Approximate values: calculated results with some random noise added.

At the approximate r2SCAN level, the segregation energy at the deepest site for Ru in Rh at 550 K is 0.20 eV.
When Ru alloyed with As (T = 550 K) is treated with approximate r2SCAN, the segregation energy at the deepest site is about -1.55 eV.
In the case of Nb in Mo at 500 K, the segregation energy at the deepest site from approximate r2SCAN is -0.3 eV.
For Pd alloyed with W (T = 600 K), the segregation energy at the deepest site at the approximate r2SCAN level of theory is about -0.69 eV.
